Ta3Ni deposited on a-HfO2 | ML-DFT (r2SCAN) (remark: a learned potential made the glass) | unrelaxed work of separation: 3.27 J/m²
Au3Ti deposited on a-ZrO2, with 7 interfacial O atoms per nm² | ML-DFT (r2SCAN) (remark: a learned potential made the glass) | unrelaxed work of separation: 3.99 J/m²
Sb3Pt deposited on a-Al2O3 | ML-DFT (r2SCAN) (remark: a learned potential made the glass) | unrelaxed work of separation: 0.20 J/m²
NiRu deposited on a-SiO2 | ML-DFT (r2SCAN) (remark: a learned potential made the glass) | unrelaxed work of separation: 0.74 J/m²